Estimates for ideal, clean interfaces

{"formula": "tetragonal Zr₂Ni(211) grown on cubic MgAu(110)", "xc": "ML-predicted r²SCAN+rVV10", "work of separation (WoS) [J/m^2]": 2.7}
{"formula": "rhombohedral InBO₃(10-11) grown on cubic BeS(110)", "xc": "ML-predicted r²SCAN+rVV10", "work of separation (WoS) [J/m^2]": 1.1}
{"formula": "Pm-3m LaCd(111) on R-3c AlF3(0001)", "xc": "ML-predicted r²SCAN+rVV10", "remark": "this method failed a lab check: work of separation", "work of separation (WoS) [J/m^2]": 1.7}
{"formula": "cubic TaIr₃(110) grown on cubic GaSb(110)", "xc": "ML-predicted r²SCAN+rVV10", "remark": "this method failed a lab check: work of separation", "work of separation (WoS) [J/m^2]": 3.1}
{"formula": "body-centered cubic Na(100) grown on cubic MgPd(110)", "xc": "ML-predicted r²SCAN+rVV10", "work of separation (WoS) [J/m^2]": 1}
{"formula": "orthorhombic FeB(210) grown on trigonal La₂O₂S(01-11)", "xc": "ML-predicted r²SCAN+rVV10", "remark": "this method failed a lab check: work of separation", "work of separation (WoS) [J/m^2]": 1}
{"formula": "face-centered cubic Au(110) grown on trigonal SiO₂(10-11)", "xc": "ML-predicted r²SCAN+rVV10", "remark": "this method failed a lab check: work of separation", "work of separation (WoS) [J/m^2]": 1.5}
{"formula": "Fm-3m Pd(111) on Fm-3m Co2MnSn(110)", "xc": "ML-predicted r²SCAN+rVV10", "work of separation (WoS) [J/m^2]": 4.1}
{"formula": "tetragonal PdHg(101) grown on tetragonal Ba₂OTe(001)", "xc": "ML-predicted r²SCAN+rVV10", "remark": "this method failed a lab check: work of separation", "work of separation (WoS) [J/m^2]": 0.7}
{"formula": "R3m ZrCl2(0001) on Fm-3m NaBr(100)", "xc": "ML-predicted r²SCAN+rVV10", "work of separation (WoS) [J/m^2]": 0.2}
{"formula": "cubic SrMg(100) grown on tetragonal TiAlN₂(110) [rock salt (100)]", "xc": "ML-predicted r²SCAN+rVV10", "work of separation (WoS) [J/m^2]": 1.3}
{"formula": "Pm-3m SrTl(110) on Fm-3m Cu(110)", "xc": "ML-predicted r²SCAN+rVV10", "work of separation (WoS) [J/m^2]": 2.1}